Surrogate-model predictions for possibly hypothetical materials (not calculations).

| compound | method | remark | predicted Tauc gap [eV] |
|---|---|---|---|
| glassy bismuth-antimony (89 at.% Bi and 11 at.% Sb) | ML-r2SCAN with HSE06's shift | a learned potential made the glass; this method failed a lab check | 0.73 |
| amorphous Zr oxynitride with 48% N | ML-r2SCAN with HSE06's shift | a learned potential made the glass; this method failed a lab check | 2.99 |
| Hf<sub>19.9</sub>Pb<sub>6.4</sub>Ti<sub>4.6</sub>Zr<sub>4.6</sub>O<sub>64.5</sub> glass | ML-r2SCAN with HSE06's shift | a learned potential made the glass; this method failed a lab check | 3.96 |
| amorphous As44S20Se36 | ML-r2SCAN with HSE06's shift | a learned potential made the glass; this method failed a lab check | 1.65 |